Estimated by a model fitted to DFT

## HfZrO$_{4}$ (Pc), Na$_\text{Zr}$–C$_\text{O}$ center, ordered alloy
surrogate HSE06 results
pair binding energy (positive means attraction) for C$_\text{O}^{0}$ + Na$_\text{Zr}^{3-}$ → (C$_\text{O}$-Na$_\text{Zr}$)$^{3-}$: 0.49 eV

## GaAs, N$_\text{i}$–Y$_\text{Ga}$ center
ML-predicted HSE06 results
remark: shallow levels aren't counted
ε(0/1-) − E$_{v}$: 0.66 eV

## alpha-quartz SiO2 (P3221), interstitial F next to interstitial O
ML-predicted HSE06 results
pair binding energy (positive means attraction) for neutral defects: 1.91 eV

## corundum (Al$_{2}$O$_{3}$), Se$_\text{O}$–La$_\text{Al}$ center
ML-HSE06 results
remark: shallow levels aren't counted
ε(1+/0) − E$_{v}$: 2.29 eV

## beta-Si$_{3}$N$_{4}$ (P6$_{3}$/m), Sr$_\text{Si}$–Ge$_\text{Si}$ center
ML-HSE06 results
pair binding energy (positive means attraction) for neutral defects: 0.26 eV

## rhombohedral LaAlO$_{3}$, Sn$_\text{Al}$–Mg$_\text{La}$ center
surrogate HSE06 results
pair binding energy (positive means attraction) for neutral defects: 4.9 eV

## Ge, Va$_\text{Ge}$–Pd$_\text{Ge}$ center
ML-predicted HSE06 results
pair binding energy (positive means attraction) for neutral defects: 1.5 eV

## AlN, Cr$_\text{i}$–Fe$_\text{Al}$ center
estimated HSE06 results
pair binding energy (positive means attraction) for Fe$_\text{Al}^{0}$ + Cr$_\text{i}^{1+}$ → (Fe$_\text{Al}$-Cr$_\text{i}$)$^{1+}$: 0.96 eV

## GaN, Be$_\text{i}$–Na$_\text{Ga}$ center
ML-estimated HSE06 results
remark: shallow levels aren't counted
ε(1+/0) − E$_{v}$: 0.41 eV

## rutile GeO$_{2}$ (P4$_{2}$/mnm), migration of the In interstitial, 1+ charge state
ML-predicted r²SCAN results
migration barrier: 0.96 eV

## rutile SnO$_{2}$ (P4$_{2}$/mnm), interstitial vanadium paired with a F atom occupying an O lattice site
ML-predicted HSE06 results
remark: shallow levels aren't counted
E$_{c}$ − ε(4+/3+): 1.22 eV

## bixbyite In$_{2}$O$_{3}$ (Ia$\bar{3}$), W$_\text{In}$–S$_\text{O}$ center
surrogate HSE06 results
remark: shallow levels aren't counted
ε(7+/5+) − E$_{v}$: 0.06 eV

## ZnO, C$_\text{i}$–Ti$_\text{Zn}$ center
ML-predicted HSE06 results
pair binding energy (positive means attraction) for neutral defects: 0.51 eV

## ZnSe, Ni$_\text{i}$–Ta$_\text{Zn}$ center
ML-HSE06 results
pair binding energy (positive means attraction) for Ta$_\text{Zn}^{1+}$ + Ni$_\text{i}^{1+}$ → (Ta$_\text{Zn}$-Ni$_\text{i}$)$^{2+}$: -0.25 eV

## bixbyite Y$_{2}$O$_{3}$ (Ia$\bar{3}$), migration of the Co interstitial, neutral charge state
estimated r²SCAN results
migration barrier: 0.78 eV

## cubic BAs (F-43m), Be on B's site next to interstitial N
surrogate HSE06 results
pair binding energy (positive means attraction) for neutral defects: 1.3 eV

## 3C-SiC (F$\bar{4}$3m), O$_\text{Si}$–Be$_\text{Si}$ center
ML-HSE06 results
remark: shallow levels aren't counted
ε(1+/0) − E$_{v}$: 0.35 eV

## monoclinic ZrO$_{2}$, Y$_\text{Zr}$–C$_\text{Zr}$ center
ML-estimated HSE06 results
pair binding energy (positive means attraction) for C$_\text{Zr}^{0}$ + Y$_\text{Zr}^{1-}$ → (C$_\text{Zr}$-Y$_\text{Zr}$)$^{1-}$: 0.55 eV

## GaP (F-43m), Si migration by the interstitial mechanism, zinc-blende, charge +4
surrogate HSE06 results
migration barrier: 2.23 eV

## polar orthorhombic HfO$_{2}$ (Pca2$_{1}$), Se$_\text{O}$–Lu$_\text{Hf}$ center
estimated HSE06 results
remark: shallow levels aren't counted
ε(1-/2-) − E$_{v}$: 5.88 eV

## cubic diamond (C), Mn$_\text{i}$–Al$_\text{C}$ center
ML-predicted HSE06 results
pair binding energy (positive means attraction) for Al$_\text{C}^{1-}$ + Mn$_\text{i}^{0}$ → (Al$_\text{C}$-Mn$_\text{i}$)$^{1-}$: 1.06 eV

## zircon-type HfSiO$_{4}$, Va$_\text{Si}$–Mg$_\text{Si}$ center
surrogate HSE06 results
pair binding energy (positive means attraction) for Mg$_\text{Si}^{0}$ + Va$_\text{Si}^{0}$ → (Mg$_\text{Si}$-Va$_\text{Si}$)$^{0}$: 1.88 eV

## InP, Va$_\text{In}$–N$_\text{P}$ center
ML-HSE06 results
remark: shallow levels aren't counted
ε(1+/0) − E$_{v}$: 0.12 eV

## h-BN, Si$_\text{B}$–C$_\text{B}$ center
ML-predicted HSE06 results
pair binding energy (positive means attraction) for neutral defects: 0.94 eV